Neural-network predictions for materials that may not exist.

With ML-DFT (r2SCAN), we obtain for CuHg2S2O (C2/c) a zero-point vibrational energy of 36.6 meV atom⁻¹. With ML-DFT (r2SCAN), we obtain for SrMgIr₂ (Fm3̄m, No. 225) an average interband ε₂ between 800 and 2500 nm of 26.4. With ML-r²SCAN with spin–orbit coupling, we obtain for LaCr(FeS3)2 (R-3) a k-linear conduction-band spin-splitting coefficient of 0.0000 eV Å. With ML-r²SCAN, against HSE06's band edges, we obtain for a H interstitial defect in PbBiVO₅ (C2/m, No. 12) an ionization energy of the deepest defect level, measured from the nearer band edge of 0.96 eV. With ML-DFT (r2SCAN), we obtain for Ba2IrB2O7 (P-421m) (at 300 K) a lattice thermal diffusivity of 1.53 mm²/s. With ML-DFT (r2SCAN), we obtain for Ti6RuGa2 (P-62m) a ħω_p,min of 1.65 eV. With ML-r²SCAN+rVV10 shifted to the HSE06 gap, we obtain for Hg₉H₁₄ClNS₄ (P1̄, No. 2) an Abbe number Vd of 8.6. With ML-r²SCAN with spin–orbit coupling, we obtain for CsRbWO₂F₄ (Ama2, No. 40) an energy separation of the spin-split valence bands of 0.00 meV.